ZnNi4O5 in C2/m by ML-hybrid DFT (HSE06) -> electronic part of the relative permittivity (εel) 4.82
Cu3LaO6 in C2/c by ML-DFT (r2SCAN) -> ε∞ (r2SCAN) 8.2
Li2FeSe2O8 in P21/m by ML-r2SCAN+U and HSE06 -> electronic part of the relative permittivity (εel) 2.82
Ga2In2Ra2Ba5O13 in P-1 by ML-DFT (r2SCAN) -> electronic part of the relative permittivity (εel) 3.86
SnZrThGeO8 in Pm by ML-hybrid DFT (HSE06) -> electronic part of the relative permittivity (εel) 4.07
BPd2F8 in C2 by ML-hybrid DFT (HSE06) -> electronic part of the relative permittivity (εel) 3.55
Ac2O(SnN2)2 in C2/c by ML-DFT (r2SCAN) -> electronic part of the relative permittivity (εel) 6.67
TiBO3 in R-3c by ML-hybrid DFT (HSE06) -> electronic part of the relative permittivity (εel) 3.84